At the ML-r2SCAN level, the (100) surface of NbCrB (Pnma) shows a surface energy of 3.54 J/m2.

According to ML-r²SCAN+rVV10 with HSE06 band edges, interstitial selenium in Al2GaSe3 (P-31m) (remark: further charges may be stable) has a transition level above valence band (+1/0) of 0.35 eV.

According to ML-PBEsol, a (0001)-oriented CoNi2Rh4 surface (R-3m) has a surface energy of 2.00 J/m2.

At the ML-r²SCAN+rVV10 with HSE06 band edges level, 1L h-BN/Co(10-10) (remark: this method failed a lab check) shows an electron barrier of 2.43 eV.

According to ML-r2SCAN, a (010)-oriented Ir23Mg7Rh4 surface (Cmmm) has a surface energy of 1.91 J/m2.

At the ML-r²SCAN+U level, FeGaO3 (Pna21) (at 300 K) shows an isotopically pure lattice thermal conductivity of 4.4 W/(m K).

At the ML-r²SCAN+rVV10 with HSE06 band edges level, the Na2O(111)/W(110) interface shows an electron barrier of 2.50 eV.

According to ML-r²SCAN+rVV10 on a learned potential's paths, As migration by the vacancy mechanism in Sr9In6Sb4As8 (Ima2) (charge: -3, path: the easiest) has a migration barrier of 1.18 eV.

At the ML-r2SCAN level, Cr2Si2Y (I4/mmm) shows a plasma frequency of 3.11 eV.

According to ML-r²SCAN+U, CoMnO6Sb2 (C2/c) has a mean electron mass of 1.92 m_e.

According to ML-HSE06 + SOC, AlSb/In0.5Al0.5As0.75P0.25 on GaSb(001) (remark: this method failed a lab check) has a hole barrier from the first layer into the second of 0.35 eV.

At the ML-HSE06 level, Cl6K2Tc (I4/mmm) shows an estimated band gap of 2.99 eV.

According to ML-r²SCAN+U, Ni2O8Sb3 (P-1) (remark: without LO-TO splitting) has a top optical phonon of 711 cm-1.

At the ML-r2SCAN level, a Ti3Rh5 contact to AlN(10-10) shows an interface energy of 2.20 J/m².

According to ML-r2SCAN, Li3GaRh2O6 (P-1) has a hole mass of 5.4 m_e.

At the ML-r²SCAN+D3 level, amorphous germanium-selenium (22 at.% Ge and 78 at.% Se) (remark: a learned potential made the glass) shows a formation energy of -0.10 eV/atom.

According to an ML model of a dielectric-dependent hybrid + SOC, the junction between PbSn0.5Ti0.5O3 and PbSnO3 grown on KNbO3(001) (remark: this method failed a lab check) has an electron barrier from the first layer into the second of -0.27 eV.

According to ML-HSE06, C21H13N3O2 (P-1) has an estimated band gap of 2.70 eV.

According to an ML model of a learned potential, amorphous Si49Mg38Sc13 oxide has a density of 2.73 g/cm³.

According to ML-r2SCAN, C3Er6Te2 (P4/mmm) has an energy of formation of -0.91 eV/atom.

According to ML-HSE06 + SOC, the junction between Zn0.6875Cd0.3125Se and Zn0.3125Cd0.6875S grown on MgS0.4375Se0.5625(001) (remark: this method failed a lab check) has a hole barrier from the first layer into the second of 0.55 eV.

At the ML-r²SCAN+rVV10 level, amorphous Si18.5Ga17.8O63.7 (remark: a learned potential made the glass) shows a Young's modulus of 69 GPa.

At the ML model of the study of adsorption in HSE06+D4 (starting from r²SCAN+rVV10's structures) level, a (10-10)-oriented Au6Ca2P3 surface (P-62m) shows an adsorption energy of CO by HSE06+D4 of -0.75 eV.

At the ML-RPBE level, a (100)-oriented Mg2S4Si surface (Fd-3m) shows an adsorption energy of Cl by RPBE of 0.09 eV.